| formula | space group | theory | crystal density [g/cm3] |
|---|---|---|---|
| InS$_{2}$Zn | P-3m1 | ML-r2SCAN+rVV10 | 4.39 |
| C$_{2}$Mo$_{3}$ | C2/m | ML-r²SCAN | 8.96 |
| B$_{3}$Li$_{2}$NO$_{4}$ | Cmc2$_{1}$ | ML-r²SCAN | 2.81 |
| AuIn$_{4}$Ir$_{3}$Y$_{2}$ | P-4m2 | ML-r²SCAN | 11.0 |
| AgKNpS$_{3}$ | Cmcm | ML-r2SCAN+rVV10 | 5.40 |
| SbSc$_{4}$Zr | F-43m | ML-r²SCAN | 4.62 |
| Yb2In17 | R-3m | ML-r²SCAN | 7.79 |
| Au$_{3}$In$_{4}$La | P4/mmm | ML-r²SCAN | 10.4 |
| Cs$_{2}$H$_{3}$Rb | Cmcm | ML-r2SCAN+rVV10 | 3.32 |
| AlBTc | P6$_{3}$mc | ML-r²SCAN | 6.54 |
| Cs2Li3Br5 | C2/m | ML-r2SCAN+rVV10 | 3.76 |
| Bi$_{12}$InO$_{48}$Sc$_{11}$ | Pbca | ML-r2SCANh | 7.20 |